Estimated by a model fitted to DFT

According to ML-predicted HSE06, a complex of Mo replacing Zn and Hf replacing Zn in wurtzite ZnO has a complex binding energy (E_F at midgap, positive = bound) of -1.37 eV.